Machine-learning estimates, not calculations

CuInS2(101) with a Cu3Sn(001) overlayer by ML-estimated r²SCAN+rVV10 (remark: this method failed a lab check: work of separation) -> interfacial work of separation 0.86 J/m²
NbTe4(100) with a HoTe(100) overlayer by ML-estimated r²SCAN+rVV10 -> interfacial work of separation 0.83 J/m²
Ag2O3(110) with a LaCu2(0001) overlayer by ML-estimated r²SCAN+rVV10 (remark: this method failed a lab check: work of separation) -> interfacial work of separation 9.56 J/m²
AlN(0001)A with a CdGeAs2(100) overlayer by ML-estimated r²SCAN+rVV10 -> interfacial work of separation 2.38 J/m²
MgF2(101) with a FeSn(0001) overlayer by ML-estimated r²SCAN+rVV10 (remark: this method failed a lab check: work of separation) -> interfacial work of separation 0.63 J/m²
YOF(01-12) with a LaTe(100) overlayer by ML-estimated r²SCAN+rVV10 (remark: this method failed a lab check: work of separation) -> interfacial work of separation 0.81 J/m²
Ta5Ge3(110) with a Bi(01-12) overlayer by ML-estimated r²SCAN+rVV10 -> interfacial work of separation 2.14 J/m²
scheelite-type HfGeO4(112) with a La(111) overlayer by ML-estimated r²SCAN+rVV10 (remark: this method failed a lab check: a work of adhesion's change between two substrates) -> interfacial work of separation 2.84 J/m²
InSiTe3(0001) with a Pt2Ge3(100) overlayer by ML-estimated r²SCAN+rVV10 (remark: this method failed a lab check: work of separation) -> interfacial work of separation 1.05 J/m²
cubic CdS(100) with a Mo3B2(201) overlayer by ML-estimated r²SCAN+rVV10 (remark: this method failed a lab check: work of separation) -> interfacial work of separation 2.31 J/m²
Pt2Si3(10-10) with a RhTe(10-10) overlayer by ML-estimated r²SCAN+rVV10 -> interfacial work of separation 1.34 J/m²
RhSi(100) with a WSi2(001) overlayer by ML-estimated r²SCAN+rVV10 -> interfacial work of separation 3.41 J/m²
MnTe(0001) with a VTc(111) overlayer by ML-estimated r²SCAN+rVV10 (remark: this method failed a lab check: work of separation) -> interfacial work of separation 2.27 J/m²
Ba3P4(100) with a LaSe(100) overlayer by ML-estimated r²SCAN+rVV10 (remark: this method failed a lab check: work of separation) -> interfacial work of separation 0.84 J/m²
P63/m Nb3S4(11-20) on Fm-3m Co2MnAl(110) by ML-estimated r²SCAN+rVV10 -> interfacial work of separation 1.69 J/m²
P4132 Ta3Al2C(100) on I41/amd MoB(001) by ML-estimated r²SCAN+rVV10 -> interfacial work of separation 4.36 J/m²